Estimates for ideal, clean interfaces

formula & functional & remark & work of interfacial separation [J/m²] \\
\hline
cubic Ag(110) on hexagonal MnTe(10-10) & estimated r2SCAN+rVV10 & this method failed a lab check: work of separation & 0.9 \\
tetragonal Ti$_{2}$N(111) on hexagonal Nb$_{2}$AlC(10-10) & estimated r2SCAN+rVV10 & - & 2.6 \\
Fm-3m Cu(111) on Fd-3m C(110) & estimated r2SCAN+rVV10 & this method failed a lab check: work of separation & 3.3 \\
tetragonal CoPt(001) on orthorhombic Ca$_{3}$Ti$_{2}$O$_{7}$(100) & estimated r2SCAN+rVV10 & this method failed a lab check: work of separation & 1.1 \\
tetragonal SrNb$_{4}$O$_{6}$(001) on cubic NiAl(110) & estimated r2SCAN+rVV10 & - & 1.5 \\
tetragonal MnAl(001) on tetragonal LaCuOS(102) & estimated r2SCAN+rVV10 & this method failed a lab check: work of separation & 1.8 \\
rhombohedral TlErS$_{2}$(0001) on trigonal CaMg$_{2}$As$_{2}$(10-11) & estimated r2SCAN+rVV10 & - & 0.3 \\
cubic Ni(100) on tetragonal NbPd$_{3}$(001) & estimated r2SCAN+rVV10 & - & 5.2 \\